At the ML-r²SCAN+rVV10 with HSE06 band edges level, substitutional Mg on the In site in monoclinic InAgSeS in #9 (in the growth that favours it most) (remark: further charges may be stable) shows a formation energy with the Fermi level at midgap of 0.73 eV.
According to ML-r²SCAN with HSE06 band edges, interstitial O in YGeO2(AsO4) in P21/m (in the growth that favours it most) (remark: further charges may be stable) has a formation energy with the Fermi level at midgap of 3.06 eV.
According to an ML model of the study of a defect (r²SCAN, against HSE06's band edges), interstitial Ni in InAl3O6 in P-1 (remark: further charges may be stable) has a defect formation enthalpy at mid-gap EF under the growth conditions most favourable to the defect of 2.35 eV.
According to ML-r²SCAN with HSE06 band edges, Cr on Na's site in Na2Cu4S3 in C2/m (in the growth that favours it most) (remark: further charges may be stable) has a formation energy with the Fermi level at midgap of 1.67 eV.
At the ML-r²SCAN with HSE06 band edges level, an O interstitial in cubic Sn2Cr6PtO9 in #225 (in the growth that favours it most) (remark: further charges may be stable) shows a formation energy with the Fermi level at midgap of 1.73 eV.
According to ML-r²SCAN+rVV10 with HSE06 band edges, a vacancy on the Ge sublattice in monoclinic GeCdTe2 in #8 (in the growth that favours it most) (remark: further charges may be stable) has a formation energy with the Fermi level at midgap of 0.04 eV.
At the ML-r²SCAN with HSE06 band edges level, Ru on Ga's site in GaAlN2 in Pmc21 (in the growth that favours it most) (remark: further charges may be stable) shows a formation energy with the Fermi level at midgap of 4.44 eV.
At the ML model of the study of a defect (r²SCAN, against HSE06's band edges) level, Cu on Ni's site in Ni2NBr in Pna21 (remark: further charges may be stable) shows a defect formation enthalpy at mid-gap EF under the growth conditions most favourable to the defect of 1.10 eV.